ThSrK2O4 (P2/m, #10) | ML-r2SCAN+rVV10 | formation enthalpy: -2.9 eV/atom
Hf3FeTb2 (R-3m, #166), (21-31)-oriented surface | ML-r²SCAN | vacuum work function: 3.2 eV